Estimated by a model fitted to DFT

With ML-HSE06, we obtain for Ca at a C site paired with interstitial C in 4H-SiC in P63mc (remark: shallow levels aren't counted) a charge transition level (-1/-2) below the conduction band minimum of 0.31 eV.